Approximate values from a learned model for known or invented materials (not simulated directly):

InGa2N3 (Cmc21), copper substitutional on gallium
functional: ML-r²SCAN with HSE06 band edges
remark: further charges may be stable
(0/-) thermodynamic transition level above the valence band edge: 1.4 eV

YGaBi2 (P6/mmm), single Bi ↔ Ga site swap, charge: 0
functional: ML-r²SCAN+rVV10
energy required to interchange two atoms on nearby lattice sites: 1.1 eV

Mo7O18(PO4)2 (P321)
functional: ML-r²SCAN+U
modulus of elasticity in shear: 25 GPa

Ti4Ga4FeCuPt4 (I-4m2), (112) facet
functional: ML-r2SCAN meta-GGA
r²SCAN ΔE_ads(O): -1.9 eV

Pt2Sn3 on InP(001)
functional: ML-r²SCAN with HSE06 band edges
remark: this method failed a lab check
n-SBH: 0.5 eV

MoW–amorphous ZrO2 interface, interfacial oxygen 2 nm⁻²
functional: ML-r2SCAN meta-GGA
remark: a learned potential made the glass
work of separation W_sep without relaxation: 3.2 J m⁻²

YPt3O4 (P312)
functional: ML-DFT (PBEsol)
formation energy: -1.4 eV atom⁻¹

Ti5VFe4Cu3Ag (Pm), (101) facet
functional: ML-r2SCAN meta-GGA
surface energy: 2.1 J m⁻²